Estimates, from a fitted model

For each compound: ML-estimated electrical resistivity [μΩ cm]; ML-estimated enthalpy of formation [eV/at.]; ML-estimated melting point [K]; ML-estimated bulk modulus [GPa]
ZrAsTe (space group Immm) = 135 -1.00 1666 90
Na$_{0.4}$Al$_{0.98}$Si$_{1.6}$Ga$_{0.014}$ = 104 -0.09 1040 69
V0.1Cu0.04Pd0.9Te2 = 68 -0.30 978 57
Ni$_{0.74}$ZrBi$_{1.8}$As$_{0.1}$ = 87 -0.45 1275 90
Co$_{0.516}$Ni$_{0.516}$Nb$_{3}$S$_{6}$ = 477 -1.13 1550 90
ordered Ba$_{0.5}$Sr$_{0.5}$ (space group Fd$\bar{3}$m) = 39.5 -0.04 994 11
Mg$_{3}$Fe = 58 0.07 1003 55
CuMnGe = 93 -0.11 1045 90